# Approximate values from a learned model

ML-DFT-r2SCAN predicts that tetragonal Zr₃GeN (P4/mbm, #127) has a longitudinal sound speed of 6.20 km/s.